Surrogate-model predictions

When the W–vacancy pair moving on the C sublattice in diamond-cubic carbon (Fd-3m, cubic) (doubly negative) is calculated with ML-predicted HSE06, the migration barrier is 7.72 eV.
We ran ML-estimated HSE06 on interstitial Fe diffusion in ZnO (zinc oxide) (triply positive) and found that its migration barrier is 0.88 eV.
We ran ML-estimated r²SCAN on P migration by the interstitial mechanism in HfO2 (Pca21) (polar orthorhombic, charge -3) and found that its migration barrier is 1.26 eV.
When interstitial Sb diffusion in corundum alumina (R-3c, rhombohedral) (triply positive) is calculated with surrogate r²SCAN, the migration barrier is 3 eV.
We ran ML-HSE06 on the Se–vacancy pair moving on the F sublattice in fluorite-type calcium fluoride (Fm-3m, cubic) (doubly positive) and found that its migration barrier is 2.25 eV.
When the C–vacancy pair moving on the O sublattice in wurtzite beryllium oxide (P6_3mc, hexagonal) (doubly positive) is calculated with estimated HSE06, the migration barrier is 2.83 eV.
When the Te–vacancy pair moving on the Se sublattice in ZnSe (zinc selenide) (net charge 0) is calculated with ML-predicted HSE06, the migration barrier is 2.47 eV.
When interstitial As diffusion in orthorhombic yttrium fluoride (Pnma, orthorhombic) (singly negative) is calculated with surrogate HSE06, the migration barrier is 0.62 eV.
We ran ML-r²SCAN on Mn migration by the interstitial mechanism in ZrO2 (P21/c) (monoclinic, charge +1) and found that its migration barrier is 2.92 eV.
When the Nb–vacancy pair moving on the Zn sublattice in zinc-blende ZnS (F-43m, cubic) (doubly negative) is calculated with ML-estimated r²SCAN, the migration barrier is 1.55 eV.
When Cr migration by the interstitial mechanism in Y3Al5O12 (Ia-3d) (garnet, charge +2) is calculated with estimated r²SCAN, the migration barrier is 0.88 eV.
We ran estimated HSE06 on interstitial Si diffusion in rhombohedral lanthanum aluminate (R-3c, rhombohedral) (doubly positive) and found that its migration barrier is 1.91 eV.
When the W–vacancy pair moving on the Si sublattice in Si (silicon) (doubly positive) is calculated with ML-predicted r²SCAN, the migration barrier is 2.02 eV.
We ran ML-predicted r²SCAN on Ge migration by the vacancy mechanism in NiSi2 (Fm-3m) (fluorite-type, on Si's site, paired with a vacancy of Si) and found that its migration barrier is 1.57 eV.
We ran estimated HSE06 on interstitial N diffusion in 4H-silicon carbide (P6_3mc, hexagonal) (triply positive) and found that its migration barrier is 1.73 eV.
When the Ba–vacancy pair moving on the B sublattice in zinc-blende boron nitride (F-43m, cubic) (net charge -4) is calculated with surrogate r²SCAN, the migration barrier is 3.86 eV.